Ca2 I1 N1 [R-3m, #166]
functional: ML-r2SCAN
r2SCAN electronic dielectric constant: 5.06

BaSb2O6 [C2/m]
functional: ML-r2SCAN
remark: without LO-TO splitting
highest phonon wavenumber at q = 0 (without LO–TO splitting): 688 cm^-1

melt-quenched amorphous Mg38.1B12.7O33.5N15.8
functional: ML-r2SCAN+rVV10
remark: a learned potential made the glass
Young's modulus of elasticity: 113 GPa

InGaAs2/amorphous Si0.8Nb0.2O2.1 interface
functional: ML-r2SCAN with hybrid band edges
remark: a learned potential made the glass; this method failed a lab check
conduction band offset (CBO, Si0.8Nb0.2O2.1 minus InGaAs2): 2.99 eV

Sr6YGa(BO3)6 [R-3]
functional: ML-r2SCAN
modulus of elasticity in shear: 50 GPa

B1 C1 Cr2 [Cmcm, #63]
functional: ML-r2SCAN
formation energy from the elements: -0.15 eV per atom

junction between LaGaO3 and NaSbO3, strained to AgNbO3 (001)
functional: an ML model of a dielectric-dependent hybrid + SOC
remark: this method failed a lab check
valence-band edge of LaGaO3 above that of NaSbO3: 0.64 eV

FeSc [P4/mmm]
functional: ML-r2SCAN
remark: without LO-TO splitting
highest phonon wavenumber at q = 0 (without LO–TO splitting): 228 cm^-1

Co(0001)/1L PdSe2 junction
functional: ML-r2SCAN+rVV10 with HSE06 band edges
remark: this method failed a lab check
electron injection barrier: 1.05 eV

junction between ZnS0.6875Te0.3125 and Si0.90625Ge0.09375, strained to Si (001)
functional: ML-HSE06 + SOC
remark: this method failed a lab check
conduction-band edge of Si0.90625Ge0.09375 above that of ZnS0.6875Te0.3125: -0.32 eV

rubidium copper oxide (RbCuO) [P63/mmc, #194]
functional: ML-r2SCAN+rVV10
bulk modulus: 41.0 GPa

Pnma SrZrO3(010) on I-42m Cu2HgGeS4(001)
functional: ML-r2SCAN+rVV10 with HSE06 band edges
valence-band edge of SrZrO3 above that of Cu2HgGeS4: -1.45 eV

calcium zirconium fluoride (CaZr2F10) [C2/c, #15], (100)-oriented surface, from the bulk band edges
functional: ML-r2SCAN
ionization potential: 10.13 eV

B8 Ru2 Sb1 Ti1 [Cmm2, #35]
functional: ML-r2SCAN
Drude plasma energy ħΩ_p: 2.97 eV

melt-quenched amorphous nickel-boron-hydrogen (55 at.% Ni, 8 at.% B and 37 at.% H)
functional: ML-r2SCAN
remark: a learned potential made the glass
energy of formation from the elements: -0.03 eV per atom

KBe2ScF8 [C2/m]
functional: ML-r2SCAN
conduction-band effective mass: 24.0 m0

melt-quenched amorphous Si14.5Sn12.5Ga7.6O65.4
functional: ML-r2SCAN+rVV10
remark: a learned potential made the glass
energy of formation from the elements: -2.26 eV per atom

La1 Se1 Te1 Tl1 [F-43m, #216], Tl antisite on the Se site, in the growth that favours it most
functional: ML-r2SCAN with HSE06 band edges
remark: further charges may be stable
defect formation energy at mid-gap: 1.84 eV

interface between WIr3 and CdZnTe2(110)
functional: ML-r2SCAN
specific interface energy γi: 1.63 J/m2

rubidium protactinium uranium oxide (Rb3PaU2O9) [P-3m1, #164]
functional: ML-r2SCAN
effective mass of a hole (m*h): 31.2 m0

intermetallic Ti6Ir7Be (10-14) surface [R-3, #148]
functional: ML-r2SCAN
work function φ: 3.99 eV

Zn16InGa7Cu7AuSe32 [Cc], neutral Se vacancy, Se-rich
functional: ML-r2SCAN
formation energy: 2.27 eV

B5 Cs1 Mo1 Na1 Nb1 O14 (001) surface [P-1, #2]
functional: ML-r2SCAN
ionization potential: 6.36 eV

intermetallic Ir2TiSn [I4/mmm, #139]
functional: ML-r2SCAN
Drude plasma energy ħΩ_p: 2.85 eV